Estimates, from a fitted model

For each compound: ML-estimated lattice constant [Å]; ML-estimated thermal conductivity [W m⁻¹ K⁻¹]; ML-estimated highest optical phonon frequency [cm⁻¹]; ML-estimated Debye temperature [kelvins]
Cu2Er2C (#127) 6.48 17.3 480 274
CdGa4ZnCl4N4 (I-4) 7.22 3.34 720 320
GaCd2 (#190) 8.22 44.1 160 188
Ni4EuRbAs4 (#123) 4.027 12.0 280 206
Mg2LaH7 (#92) 5.208 3.53 1500 536
Al0.86Ga0.14As (P63mc) 4.159 14.4 390 373
Ag0.7Sb0.3 (#194) 6.019 25.4 150 178
Ga3AgV4 (#194) 5.027 5.5 310 416
CMn3N (#221) 3.638 13.4 750 548
SmCuO3 (R-3c) 5.458 4.90 590 425
Rb1.6K6.4Au10Zn (#126) 8.68 18.4 180 140
Mg3Ga4YO12 (#201) 7.71 5.1 730 632
K0.53Rb0.47MnBi (#129) 4.810 2.21 210 156
Hf0.2TeAs0.92S0.8 (P4/nmm) 4.483 0.86 310 199
CrGeAg6O8 (#141) 7.48 1.09 830 247
MnFeP4N8 (#227) 8.87 9.7 1200 695